Estimated by a model fitted to DFT

ML-predicted r²SCAN+rVV10 run on P63/mmc PtSb(10-10) on P63/mmc Li3P(0001) (remark: this method failed a lab check: work of separation) finished: separation work = 0.84 J m-2
ML-predicted r²SCAN+rVV10 run on film of NiSb (10-10) [P6₃/mmc] on WSi₂ (110) [I4/mmm] finished: separation work = 1.67 J m-2
ML-predicted r²SCAN+rVV10 run on film of LaCd (100) [Pm-3m] on Ni₂B (101) [I4/mcm] finished: separation work = 3.63 J m-2
ML-predicted r²SCAN+rVV10 run on film of ScGe₂ (010) [Cmcm] on SrTiO₃ (110) [Pm-3m] (remark: this method failed a lab check: work of separation) finished: separation work = 1.49 J m-2